Estimated by a model fitted to DFT

crystal	symmetry	case	theory	remark	result
wurtzite GaN	P63mc	vacancy of Ga next to a vacancy of Ga	surrogate HSE06	shallow levels aren't counted	-2/-3 ionization level above the VBM 2.5 eV
ceria (CeO2)	Fm-3m	single W atom replacing Ce next to the Cu_Ce substitutional defect	ML-predicted HSE06	-	charge-conserving binding energy for Cu_Ce(-3) + W_Ce(0) → Cu_Ce–W_Ce(-3) 0.48 eV
monoclinic HfO2	-	nearest-neighbour pair of the O vacancy and a single N interstitial	surrogate HSE06	-	binding energy in the neutral charge state 3.41 eV
rutile SnO2	-	nearest-neighbor pair of Zn at a Sn site and Hf replacing a Sn atom	estimated HSE06	-	binding energy (positive if they attract) (Hf_Sn(0) + Zn_Sn(-1) → Hf_Sn–Zn_Sn(-1)) 0.51 eV